These calculated values have been blurred a little, so none is exact

1. Ge-I, complex of B at a Ge site and substitutional S on the Ge sublattice: approximate HSE06 binding energy evaluated at the valence band's top 0.5 eV
2. α-Al2O3, Zn_Al substitutional defect next to substitutional C on the O site: approximate HSE06 (remark: C_O–Zn_Al(+5) may not be converged; the host may rearrange around C_O–Zn_Al(+5); C_O(+6) may not be converged) equilibrium binding energy at the valence band's top 2.05 eV
3. zinc-blende BAs (F-43m, cubic), interstitial vanadium diffusion, neutral, unpaired electrons: 1: approximate DFT-HSE06 (remark: If the spin changes on the way, to 3 unpaired electrons, the barrier in r2SCAN could be as low as 2.75 eV; If the spin changes on the way, to 3 unpaired electrons, the barrier in HSE06 could be as low as 2.60 eV) ΔEm for 3D migration 2.59 eV
4. diamond cubic Si (Fd-3m), C substituting for Si and a single C atom replacing Si on neighbouring sites: approximate HSE06 -1/-2 ionization level above the VBM 1.08 eV
5. SiGe, ordered as zinc blende (the real alloy is random), nearest-neighbor pair of the Si vacancy and Sn replacing a Ge atom: approximate HSE06 ε(-1/-2) referenced to the valence band edge 0.38 eV
6. rutile GeO2, interstitial H beside a missing Ge atom: approximate HSE06 (remark: v_Ge–H_i can rearrange into a lower defect; v_Ge(-4) may not be converged; v_Ge can rearrange into a lower defect) charge-conserving binding energy for v_Ge(-4) + H_i(+1) → v_Ge–H_i(-3) 3.77 eV
7. rhombohedral LaAlO3, nearest-neighbour configuration of a vacancy on the La sublattice and Mg substituting for Al: approximate HSE06 complex binding energy for total charge -4 -0.28 eV
8. wurtzite GaN (P63mc), nearest-neighbor pair of Cd on the Ga site and substitutional C on the N sublattice: approximate HSE06 ε(+2/-1) − E_V 1.26 eV
9. α-quartz SiO2, nearest-neighbour configuration of C at a site normally held by Si and C occupying one O site: approximate HSE06 thermodynamic +2/+1 level above the valence band 1.34 eV
10. C-type Y2O3, complex of Zr substituting for Y and an O interstitial: approximate HSE06 thermodynamic +2/+1 level above the valence band 0.65 eV
11. monoclinic ZrO2, Ge on Zr's site next to La on Zr's site: approximate HSE06 (remark: the host may rearrange around Ge_Zr–La_Zr(+1)) location of ε(+2/+1) above the valence band edge 0.08 eV
12. CaF2 (Fm-3m), interstitially diffusing Al, q = +1, fluorite-type: approximate r2SCAN migration energy (in all three dimensions) 1.26 eV
13. baddeleyite-type HfO2, complex of Al replacing a Hf atom and a Zr_Hf substitution: approximate HSE06 binding energy in the neutral charge state -0.44 eV
14. 4H-SiC, carbon interstitial beside a magnesium atom occupying a silicon site: approximate HSE06 (remark: Mg_Si–C_i can rearrange into a lower defect) pair binding energy at total charge -1 2.08 eV
15. Cu (Fm-3m), vacancy-mediated Pd_Cu (V_Cu partner), fcc: approximate r2SCAN migration barrier (in all three dimensions) 0.49 eV
16. orthorhombic Si2N2O, F on O's site next to a vacancy of N: approximate HSE06 (remark: F_O–v_N can rearrange into a lower defect; at or just beyond a band edge in HSE06) energy of the -2/-3 transition above the valence band top 6.64 eV
17. zinc-blende GaP, Si_Ga-V_Ga complex: approximate HSE06 (remark: Si_Ga–v_Ga can rearrange into a lower defect; v_Ga can rearrange into a lower defect) binding energy in the neutral charge state 2.43 eV
18. zinc-blende GaAs, indium substituting for gallium next to a H_i interstitial: approximate HSE06 position of the +1/-1 level above the VBM 0.51 eV
19. bulk 2H-MoS2, W_Mo-V_Mo complex: approximate HSE06 position of the -1/-2 level above the VBM 0.12 eV
20. SrTiO3 (I4/mcm), Hf migration by the interstitial mechanism, tetragonal, charge +4: approximate HSE06 long-range migration barrier (in all three dimensions) 3.32 eV
21. beta-Ga2O3 (C2/m), 1NN complex of the Fe_Ga substitutional defect with Mg substituting for Ga: approximate HSE06 0/-1 level relative to the VBM 1.4 eV
22. bromellite (BeO), Be vacancy next to a vacant O site: approximate HSE06 transition level for +1/0 relative to the VBM 1.07 eV
23. bixbyite In2O3, Hf_In substitutional defect immediately neighbouring interstitial O: approximate HSE06 transition level below conduction band (+1/-1) 1.11 eV
24. cuprite Cu2O, single Cl atom replacing O in the first coordination shell of one Mg atom in place of a host Cu atom: approximate HSE06 (remark: Cl_O–Mg_Cu(0) can rearrange into a lower defect; Cl_O–Mg_Cu can rearrange into a lower defect; the host may rearrange around Cl_O(-1)) binding energy (positive if they attract) (Cl_O(-1) + Mg_Cu(+1) → Cl_O–Mg_Cu(0)) 1.01 eV